According to ML-DFT-r2SCAN, orthorhombic Ta12Cu5Sn [No. 71] has a predicted band gap with SOC of 0.0 eV.
According to ML-DFT-HSE06, tetragonal H9C17N5F4 [No. 123] has a predicted band gap with SOC of 3.3 eV.